# Approximate values from a learned model

Calculations on TiN(001) on MgTiO3(10−14) (ilmenite structure) with ML-r²SCAN+rVV10 with HSE06 band edges yield an electron injection barrier of 0.65 eV.

Calculations on Rh (001) on a rock salt-structured NaCl (001) substrate with ML-r²SCAN+rVV10 with HSE06 band edges yield an electron injection barrier of 2.67 eV.

With ML-r²SCAN+rVV10 with HSE06 band edges, we obtain for Pb (111) on a monoclinic tungsten trioxide-structured WO3 (010) substrate an electron injection barrier of 0.09 eV.

Calculations on Cr(110) on YF3(010) (β-YF3 structure) with ML-r²SCAN+rVV10 with HSE06 band edges yield an electron injection barrier of 3.38 eV.

Calculations on Pb (111) on a X1 oxyorthosilicate-structured La2SiO5 (−101) substrate with ML-r²SCAN+rVV10 with HSE06 band edges yield an electron injection barrier of 2.78 eV.

Calculations on NiAl (110) on a zircon-structured YVO4 (100) substrate with ML-r²SCAN+rVV10 with HSE06 band edges yield an electron injection barrier of 0.31 eV.

With ML-r²SCAN+rVV10 with HSE06 band edges, we obtain for Zn (0001) on a rock salt-structured MgO (110) substrate an electron injection barrier of 2.81 eV.

Calculations on Fe(110) on Li3PO4(110) (lithiophosphate structure) with ML-r²SCAN+rVV10 with HSE06 band edges yield an electron injection barrier of 4.20 eV.

With ML-r²SCAN+rVV10 with HSE06 band edges, we obtain for Au (001) on an orthorhombic perovskite-structured LaScO3 (010) substrate an electron injection barrier of 3.88 eV.

Calculations on TiN(001) on CeO2(110) (fluorite structure) with ML-r²SCAN+rVV10 with HSE06 band edges yield an electron injection barrier of 0.72 eV.

Calculations on Rh (111) on a valentinite-structured Sb2O3 (100) substrate with ML-r²SCAN+rVV10 with HSE06 band edges yield an electron injection barrier of 1.46 eV.

With ML-r²SCAN+rVV10 with HSE06 band edges, we obtain for W (110) on an A-type sesquioxide-structured La2O3 (0001) substrate an electron injection barrier of 1.45 eV.

With ML-r²SCAN+rVV10 with HSE06 band edges, we obtain for Tl (0001) on a rutile-structured MgF2 (100) substrate an electron injection barrier of 1.61 eV.

Calculations on Ru (0001) on a SiO2 (110) (rutile type) substrate with ML-r²SCAN+rVV10 with HSE06 band edges yield an electron injection barrier of 3.80 eV.

With ML-r²SCAN+rVV10 with HSE06 band edges, we obtain for Tl (0001) on a Zr-ended orthorhombic perovskite-structured CaZrO3 (010) substrate an electron injection barrier of 1.99 eV.

With ML-r²SCAN+rVV10 with HSE06 band edges, we obtain for Fe(110) on CaWO4(001) (scheelite structure) an electron injection barrier of 1.30 eV.

Calculations on Pd (001) on a scheelite-structured BaWO4 (101) substrate with ML-r²SCAN+rVV10 with HSE06 band edges yield an electron injection barrier of 3.00 eV.

Calculations on RuAl (110) on a lithium niobate-structured LiTaO3 (11−20) substrate with ML-r²SCAN+rVV10 with HSE06 band edges yield an electron injection barrier of 1.49 eV.

With ML-r²SCAN+rVV10 with HSE06 band edges, we obtain for Pd(001) on Sr-ended SrHfO3(010) (orthorhombic perovskite structure) an electron injection barrier of 3.06 eV.

Calculations on CuAu(101) on V2O5(001) (shcherbinaite structure) with ML-r²SCAN+rVV10 with HSE06 band edges yield an electron injection barrier of 0.52 eV.

With ML-r²SCAN+rVV10 with HSE06 band edges, we obtain for Au (111) on a litharge-structured SnO (001) substrate an electron injection barrier of -0.30 eV.

With ML-r²SCAN+rVV10 with HSE06 band edges, we obtain for Hf (0001) on a rhombohedral perovskite-structured LaAlO3 (11−20) substrate an electron injection barrier of 0.96 eV.

Calculations on Rh (001) on a scheelite-structured PbWO4 (001) substrate with ML-r²SCAN+rVV10 with HSE06 band edges yield an electron injection barrier of 1.91 eV.

With ML-r²SCAN+rVV10 with HSE06 band edges, we obtain for Sn (100) on a rock salt-structured KBr (110) substrate an electron injection barrier of 2.52 eV.